Machine-learning estimates, not calculations

crystal; space group; system; method; result
ZrO2; P21/c; interstitial Au atom with charge +1, monoclinic; estimated HSE06; migration barrier 2.27 eV
SiC; -; interstitial Lu atoms carrying total charge +3, 3C; ML-estimated HSE06; rate-limiting migration barrier 2.8 eV
GeO2; -; interstitial Fe atoms in the 0 charge state, rutile; surrogate r2SCAN; migration enthalpy 0.39 eV
HfO2; -; Ni in interstitial configuration carrying total charge +3, monoclinic; ML-HSE06; energy barrier for diffusion (excluding formation) 3.63 eV
YF3; Pnma; I hopping via vacancies, orthorhombic, on F's site, paired with a vacancy of F, charge +3; ML-estimated HSE06; diffusion barrier 1.79 eV
Al2O3; C2/m; Li_Al + V_Al complex in the -5 charge state, θ-phase; estimated HSE06; migration barrier 2.22 eV